Surrogate-model predictions

| Formula | Symmetry | System | Theory | Result |
|---|---|---|---|---|
| zinc-blende AlAs | F-43m | complex of a Be_Al substitution and Mg replacing an Al atom | ML-HSE06 | binding energy associated with Be_Al(-1) + Mg_Al(-1) → Be_Al–Mg_Al(-2) -0.35 eV |
| monoclinic Ga2O3 | - | Ta on Ga's site next to interstitial O | ML-estimated HSE06 | stabilization energy of the pair in Ta_Ga(+2) + O_i(-2) → Ta_Ga–O_i(0) 2.87 eV |
| β-Si3N4 | - | Ga on Si's site next to interstitial Cr | surrogate HSE06 | binding energy (positive if they attract) (Ga_Si(-1) + Cr_i(+1) → Ga_Si–Cr_i(0)) 0.9 eV |
| alpha-Al2O3 | R-3c | single Na atom replacing Al paired with a single O atom replacing Al at nearest-neighbour distance | ML-HSE06 | E_B (neutral) 4.36 eV |